Rough figures, taken from calculations and perturbed at random.

Modelling Ge on (001) Si with Sb substitution for either Ge or Si at the interface (at a coverage of 1.69 × 10¹⁴ atoms cm⁻²) with approximate HSE06 hybrid DFT, one finds that the E(Si site, 1st atomic layer of Si) − E(main interface site) is -0.01 eV.
Result for In in place of Ge or Si at the interface of Ge on Si0.25Ge0.75(001) (1.59×10¹⁴ per cm²) (remark: the alloy is an ordered stand-in), approximate r2SCAN meta-GGA level, E(Ge site, 1st atomic layer of Ge) − E(main interface site): 0.04 eV.
The approximate r2SCAN meta-GGA functional places the energy for Si-site substitution in the third atomic layer of Si with respect to the main interfacial site for Ga replacing Ge or Si at the interface between Si0.75Ge0.25 and the Si(001) substrate (at a coverage of 1.69 × 10¹⁴ atoms cm⁻²) (remark: the alloy is an ordered stand-in) at 0.1 eV.
As for Ge on (001) Si with B substitution for either Ge or Si at the interface (at a coverage of 1.69 × 10¹⁴ atoms cm⁻²), the site energy w.r.t. the main interface site (substitutional, bulk-like Ge) with approximate HSE06 hybrid DFT comes out at about -0.13 eV.
We report the approximate HSE06 hybrid DFT E(Sb site, bulk GaSb) − E(main interface site) for S in place of Sb at the interface of InAs on GaSb(001) (1.33×10¹⁴ per cm²) as about 0.33 eV.
The energy for P-site substitution in the second In0.5Ga0.5P atomic layer with respect to the main interfacial site for N replacing As or P at the interface of In0.5Ga0.5P grown on GaAs(001) (at a coverage of 1.56 × 10¹⁴ atoms cm⁻²), according to approximate r2SCAN meta-GGA, is about 0.0 eV.
Approximate r2SCAN meta-GGA site energy for Si-site substitution in the third atomic plane of Si0.75Ge0.25 (referenced to the main interfacial site) for substitutional Te on Ge or Si sites at the Si/Si0.75Ge0.25(001) heterointerface (at a coverage of 1.66 × 10¹⁴ atoms cm⁻²) (remark: the alloy is an ordered stand-in): 0.01 eV.
In the case of substitutional Be on Ge or Si sites at the Si/Si0.75Ge0.25(001) heterointerface (at a coverage of 1.66 × 10¹⁴ atoms cm⁻²) (remark: the alloy is an ordered stand-in), the energy for Si-site substitution in the second Si0.75Ge0.25 atomic layer with respect to the main interfacial site from approximate HSE06 hybrid DFT is about 0.05 eV.
Checked the approximate r2SCAN meta-GGA site energy w.r.t. the main interface site (substitutional, bulk-like Ge) for Mg in place of Ge or Si at the interface of Si0.5Ge0.5 on Ge(001) (1.55×10¹⁴ per cm²) (remark: the alloy is an ordered stand-in) and got 0.0 eV.
Modelling GaP on Si(001) with Sb incorporated on Si sites at the interface (at a coverage of 1.69 × 10¹⁴ atoms cm⁻²) with approximate r2SCAN meta-GGA, one finds that the energy for Si-site substitution in the third atomic layer of Si with respect to the main interfacial site is 0.1 eV.
In the approximate r2SCAN meta-GGA description of GaAs on Ge(110) with Al incorporated on Ge sites at the interface (at a coverage of 1.46 × 10¹⁴ atoms cm⁻²), the E(Ge site, 1st atomic layer of Ge) − E(main interface site) is 0.0 eV.
Our approximate r2SCAN meta-GGA estimate of the energy for Ge-site substitution in the third atomic layer of Ge with respect to the main interfacial site for C in place of Ge at the interface of GaAs on Ge(001) (1.55×10¹⁴ per cm²) is 0.37 eV.
Our approximate r2SCAN meta-GGA estimate of the E(Ga site, bulk In0.5Ga0.5P) − E(main interface site) for Be replacing Al, Ga or In at the interface of In0.5Al0.5P grown on (001) In0.5Ga0.5P (at a coverage of 1.55 × 10¹⁴ atoms cm⁻²) is about 0.00 eV.
The approximate HSE06 hybrid DFT number for the E(N site, bulk In0.25Ga0.75N) − E(main interface site) of As incorporated on the N sublattice at the In0.25Ga0.75N-on-GaN(0001) interface (at a coverage of 2.85 × 10¹⁴ atoms cm⁻²) is about 0.21 eV.
Method: approximate r2SCAN meta-GGA; property: E(Ge site, 1st atomic layer of Ge) − E(main interface site); structure: Ge on (111) Si with Te substitution for either Ge or Si at the interface (at a coverage of 1.95 × 10¹⁴ atoms cm⁻²); value: about 0.25 eV.
